Properties predicted by machine learning for possibly hypothetical materials (not calculations).

crystal & space group & system & method & result \\
\hline
Sb$_6$O(SeO$_3$)$_2$ & R-3m & - & ML-HSE06 & estimated band gap 1.8 eV \\
Ta6Ga7O16 & I-43d & neutral Ta vacancy, Ta-rich & ML-r2SCAN & defect formation energy 3.1 eV \\